Approximate values from a learned model (not calculations).

When the GaSb–Al0.5Ga0.5As0.0625Sb0.9375 heterointerface grown on GaSb(001) is calculated with ML-HSE06 with spin–orbit coupling (remark: this method failed a lab check), the hole barrier from the first layer into the second is 0.26 eV.